Properties predicted by machine learning for possibly hypothetical materials (not simulated directly).

We ran ML-r2SCAN with HSE06 band edges on V vacancy in LaVO4 (space group Pbcn) (in the growth that favours it most) (remark: further charges may be stable) and found that its defect formation enthalpy with the Fermi energy at midgap is 5.0 eV. When triclinic calcium chromium zinc oxide Ca4CrZn3O12 (space group P-1) is calculated with ML-r2SCAN+U, with HSE06's ε∞, the static εr is 34.